Surrogate-model predictions

Crystal & Method & Remark & Result \\
\hline
film of rock-salt ThSe(100) on cubic ZrN(100) & surrogate r²SCAN+rVV10 & - & ideal work of separation (W$_{sep}$) 0.95 J m-2 \\
film of cubic LuMg(110) on zircon-type CaCrO$_4$(110) & surrogate r²SCAN+rVV10 & this method failed a lab check: work of separation & ideal work of separation (W$_{sep}$) 2.78 J m-2 \\
P63/mmc Mg(10-11) on Pm-3m BaMoO3(111) & surrogate r²SCAN+rVV10 & - & ideal work of separation (W$_{sep}$) 1.62 J m-2 \\
film of cubic Sc$_3$InN(100) on cubic VN(100) & surrogate r²SCAN+rVV10 & - & ideal work of separation (W$_{sep}$) 2.73 J m-2 \\
film of TiSi$_2$(021) [Cmcm] on hexagonal Nb$_2$AlC(0001) & surrogate r²SCAN+rVV10 & - & ideal work of separation (W$_{sep}$) 4.18 J m-2 \\
film of L12 NbRh$_3$(111) on rhombohedral Sr$_3$P$_2$O$_8$(0001) & surrogate r²SCAN+rVV10 & this method failed a lab check: work of separation & ideal work of separation (W$_{sep}$) 0.94 J m-2 \\
film of trigonal Ti$_6$O(10-10) on cubic Cu$_3$Au(111) & surrogate r²SCAN+rVV10 & - & ideal work of separation (W$_{sep}$) 3.45 J m-2 \\
film of hexagonal Nb$_3$Te$_4$(10-10) on tetragonal HfO$_2$(001) & surrogate r²SCAN+rVV10 & this method failed a lab check: work of separation & ideal work of separation (W$_{sep}$) 1.18 J m-2 \\
film of half-Heusler VFeSb(100) on cubic Rb$_2$O(111) & surrogate r²SCAN+rVV10 & - & ideal work of separation (W$_{sep}$) 1.13 J m-2 \\
I4/mmm WSi2(001) on Im-3m Li(100) & surrogate r²SCAN+rVV10 & - & ideal work of separation (W$_{sep}$) 2.39 J m-2 \\
film of tetragonal NbPd$_3$(001) on MoSi2-type TaNi$_2$(112) & surrogate r²SCAN+rVV10 & - & ideal work of separation (W$_{sep}$) 4.64 J m-2 \\
NiSi(011) covered by TiAl(101) & surrogate r²SCAN+rVV10 & this method has passed no lab check, and failed one on pairs that react & separation work 3.14 J m-2 \\
film of bcc Ta(110) on rhombohedral NaScO$_2$(10-14) & surrogate r²SCAN+rVV10 & this method failed a lab check: work of separation & ideal work of separation (W$_{sep}$) 0.99 J m-2 \\
film of orthorhombic CuSbS$_2$(001) on orthorhombic AgCu$_2$PS$_4$(010) & surrogate r²SCAN+rVV10 & - & ideal work of separation (W$_{sep}$) 0.69 J m-2 \\
Pbcn W2C(101) on Fm-3m ThO2(111) & surrogate r²SCAN+rVV10 & this method failed a lab check: work of separation & ideal work of separation (W$_{sep}$) 1.98 J m-2 \\
film of chalcopyrite CaGeN$_2$(001) on cubic C(100) & surrogate r²SCAN+rVV10 & - & ideal work of separation (W$_{sep}$) 4.25 J m-2 \\
Pm-3m LaMg(111) on Pm-3m ScAl3(111) & surrogate r²SCAN+rVV10 & - & ideal work of separation (W$_{sep}$) 2.24 J m-2 \\
film of fcc Ag(110) on zircon-type NbBO$_4$(100) & surrogate r²SCAN+rVV10 & this method failed a lab check: work of separation & ideal work of separation (W$_{sep}$) 0.81 J m-2 \\
film of cubic LiBr(100) on perovskite CaSnO$_3$(100) & surrogate r²SCAN+rVV10 & - & ideal work of separation (W$_{sep}$) 0.65 J m-2 \\
film of rutile RuO$_2$(110) on hexagonal BaAgP(10-10) & surrogate r²SCAN+rVV10 & this method failed a lab check: work of separation & ideal work of separation (W$_{sep}$) 1.21 J m-2 \\
film of cubic PdCu$_3$(100) on pyrite-type RuSe$_2$(100) & surrogate r²SCAN+rVV10 & this method failed a lab check: work of separation & ideal work of separation (W$_{sep}$) 1.99 J m-2 \\
film of hexagonal Pr(0001) on orthorhombic Y$_3$TaO$_7$(110) & surrogate r²SCAN+rVV10 & this method failed a lab check: work of separation & ideal work of separation (W$_{sep}$) 1.85 J m-2 \\
P-62m Pd2Si(11-21) on F-43m ZnTe(110) & surrogate r²SCAN+rVV10 & this method failed a lab check: work of separation & ideal work of separation (W$_{sep}$) 0.89 J m-2 \\
film of orthorhombic YF$_3$(010) on orthorhombic RuSb$_2$(110) & surrogate r²SCAN+rVV10 & - & ideal work of separation (W$_{sep}$) 0.33 J m-2 \\